Estimated by a model fitted to DFT

| formula | functional | remark | result |
|---|---|---|---|
| Ti6O(10-10) (P-31c)/Co2FeSi(111) (Fm-3m) interface | ML-r2SCAN+rVV10 | - | interface separation energy 5.35 J m⁻² |
| NiSb(10-10) (P63/mmc)/WSi2(110) (I4/mmm) interface | ML-r2SCAN+rVV10 | - | interface separation energy 1.67 J m⁻² |
| ZnGeN2(010) (Pna21)/SiO2(001) (P43212) interface | ML-r2SCAN+rVV10 | - | interface separation energy 2.7 J m⁻² |
| NaHoS2(10-14) (R-3m)/Ca3Ti2O7(100) (Cmc21) interface | ML-r2SCAN+rVV10 | - | interface separation energy 1.3 J m⁻² |
| AgMg(110) deposited on LaGaO3(120) (orthorhombic perovskite structure) | ML-r2SCAN+rVV10 | this method failed a lab check: a work of adhesion's change between two substrates | work of interfacial separation per unit area 1.27 J m⁻² |
| Pt2Ge(10-10) (P-62m)/IrO2(100) (P42/mnm) interface | ML-r2SCAN+rVV10 | - | interface separation energy 2.38 J m⁻² |
| Hf2Si(101) (I4/mcm)/GaSe(0001) (P-6m2) interface | ML-r2SCAN+rVV10 | this method failed a lab check: work of separation | interface separation energy 0.85 J m⁻² |
| SiS2(110) (Ibam)/Ba2HfS4(001) (I4/mmm) interface | ML-r2SCAN+rVV10 | - | interface separation energy 0.25 J m⁻² |